Estimates for ideal, clean interfaces

ML-predicted r2SCAN+rVV10 gives P63/mcm Zr5Ge3(0001)/Fm-3m Al(111) a work of separation W_sep of 2.7 J m⁻².
ML-predicted r2SCAN+rVV10 predicts that Fm-3m PbSe(100) on I4/mmm Ca2ZnN2(001) has a work of separation W_sep of 0.6 J m⁻².
ML-predicted r2SCAN+rVV10 predicts that P4/mbm V3B2(100)/Fm-3m Au(110) has a work of separation W_sep of 3.7 J m⁻².
ML-predicted r2SCAN+rVV10 predicts that P-3m1 Ta2C(0001) on R-3c Ga2O3(01-12) (remark: this method failed a lab check: work of separation) has a work of separation W_sep of 3.4 J m⁻².
ML-predicted r2SCAN+rVV10 predicts that Pm-3m Ni3Si(100) on P-62m Pt2Ge(10-11) has a work of separation W_sep of 4 J m⁻².
ML-predicted r2SCAN+rVV10 predicts that Pm-3m LaSn3(100)/P-6m2 NbN(10-10) has a work of separation W_sep of 1.9 J m⁻².
ML-predicted r2SCAN+rVV10 gives Fm-3m Co2FeAl(110)/Pnnm Pd2B(101) a work of separation W_sep of 3.6 J m⁻².
ML-predicted r2SCAN+rVV10 predicts that P21/c TaON(100) on Pnma Ca2Sn(001) has a work of separation W_sep of 1.4 J m⁻².